compound; symmetry; method; shear modulus μ [GPa]
SrLa2PtNF6; Pmmm; ML-r2SCAN meta-GGA; 37.0
BaCu2O4; P4/mnc; ML-r2SCAN meta-GGA; 22.3
Ge8Te2SeS6; P-31m; ML-r²SCAN+rVV10; 20.0
La6WO12; R-3; ML-r²SCAN+rVV10; 57
ordered Sn0.5Ge0.5Se; Pmn21; ML-r²SCAN+rVV10; 20.5
In6Ta2C7; Fm-3m; ML-r2SCAN meta-GGA; 85
Mn6AlSi; P4/mmm; ML-r2SCAN meta-GGA; 81
ordered GeTe0.5Se0.5; C2/m; ML-r²SCAN+rVV10; 25.6
Na2Y2Cu2Se3; Cmc21; ML-DFT-LDA; 27.9
Ni2Ta2O7; P-1; ML-r²SCAN+U; 65
CaAl2Te3S; P1; ML-r2SCAN meta-GGA; 11.4
ordered Ba0.5Sr0.5Al2O4; Imm2; ML-r2SCAN meta-GGA; 53
K2GaF5; C2/m; ML-r2SCAN meta-GGA; 19.0
ordered BaSiTe1.5Se1.5; Fmmm; ML-r2SCAN meta-GGA; 12.1
Pb(IO3)2; Pca21; ML-r²SCAN+rVV10; 23.7
Zr9SnO20; C2/m; ML-r2SCAN meta-GGA; 86